Rough figures, taken from calculations and perturbed at random

| formula | space group | case | method | result |
|---|---|---|---|---|
| monoclinic HfO2 | P21/c | complex of C substituting for O and Mg occupying one Hf site at nearest-neighbour separation | approximate HSE06 | binding energy (positive if they attract) (C_O(+4) + Mg_Hf(-2) → C_O–Mg_Hf(+2)) 3.77 eV |
| 4H-SiC | - | Ge on the Si sublattice immediately neighbouring Al occupying one Si site | approximate HSE06 | complex binding energy with E_F at the valence band's top 0.3 eV |
| monoclinic Ga2O3 | - | F on O's site next to interstitial H | approximate HSE06 | binding energy with the Fermi level at the conduction band's bottom 0.53 eV |
| wurtzite AlN | P63mc | Sc at a site normally held by Al directly beside a single Ti atom replacing Al | approximate HSE06 | binding energy (positive if they attract) (Sc_Al(0) + Ti_Al(+1) → Sc_Al–Ti_Al(+1)) 0.31 eV |